Calculated results with some random noise added

Calculations on the lanthanum–carbon complex (La_{Hf}–C_{O}) in baddeleyite-type HfO2 with approximate HSE06 yield an E(0/-1) - E_VBM of 3.02 eV. Calculations on vanadium (V, which isn't a vacancy) on Si's site next to interstitial F in 4H-SiC [P63mc] with approximate HSE06 yield an Eb (isolated defects minus complex) for vanadium_{Si}⁺¹ + F_{i}⁺¹ ⇌ (vanadium_{Si}–F_{i})⁺² of 1.04 eV.